Q: What does ML-DFT-HSE06 give for Sr₂KRbP₂ [P4mm, tetragonal]?
A: The predicted bandgap energy is 1.87 eV.

Q: What does ML-r2SCAN+rVV10 give for a RuAl(110) coating on calcite-type MgCO₃(101̄4) (remark: this method failed a lab check)?
A: The work of separation (WoS) is 0.54 J/m^2.

Q: What does ML-r2SCAN+rVV10 with HSE06 band edges give for a film of trigonal Ta₂C(0001) on cubic KZnF₃(100) (remark: this method failed a lab check)?
A: The E_c − E_F at the interface is 1.97 eV.

Q: What does ML-r2SCAN+rVV10 with HSE06 band edges give for a Pt(001) coating on rhombohedral perovskite-type LaAlO₃(101̄0)?
A: The E_c − E_F at the interface is 2.77 eV.

Q: What does ML-DFT-r2SCAN give for Ga₂La₄CaN₃ [Cmcm, orthorhombic]?
A: The E_form is -1.13 eV atom⁻¹.

Q: What does ML-DFT-r2SCAN give for Cr2Pd9Au [P4/mmm]?
A: The predicted bandgap energy is 0.00 eV.

Q: What does ML-DFT-r2SCAN give for a (100)-oriented Ir₂Sc surface [Cmmm, orthorhombic]?
A: The electron work function is 4.34 eV.

Task: estimate the ML-r2SCAN with hybrid band edges result for a WS₂ monolayer channel with an a-B₀.₇Al₀.₃O₁.₅ dielectric (remark: a learned potential made the glass; this method failed a lab check).
Answer: ΔE_c (barrier for electrons) 2.77 eV

Q: What does ML-r2SCAN+rVV10 with HSE06 band edges give for Br_{Se} in molybdenum sulfoselenide [P3̄m1, trigonal] (remark: further charges may be stable)?
A: The acceptor ionization energy (0/1−) is 1.31 eV.

Q: What does ML-r2SCAN+rVV10 give for Sr4AlTe3 [P2/c]?
A: The bulk modulus K is 30.9 GPa.

Q: What does ML-DFT-r2SCAN give for an isolated Ir solute atom in fcc aluminium?
A: The heat of solution with respect to the pure elemental solute is -2.21 eV.

Q: What does ML-DFT-r2SCAN give for the Pd(Na) alloy at 550 K?
A: The free energy of solute segregation to grain boundaries is -0.25 eV.

Q: What does ML-r2SCAN on a learned potential's paths give for Al migration by the vacancy mechanism in Zr4AlC3 [P63/mmc] (path: the easiest)?
A: The E_mig is 0.93 eV.

Q: What does ML-DFT-HSE06 give for GaAuI₄ [P2/c, monoclinic]?
A: The predicted bandgap energy is 2.74 eV.

Q: What does ML-DFT-r2SCAN give for K3Cd2ZnBr9 [P-3m1]?
A: The electron effective mass is 0.252 mₑ.

Q: What does ML-r2SCAN+rVV10 with HSE06 band edges give for a hexagonal MoSe₂(0001)/tetragonal CuGaSe₂(101) heterostructure?
A: The valence band lineup (MoSe₂ measured from CuGaSe₂) is 0.07 eV.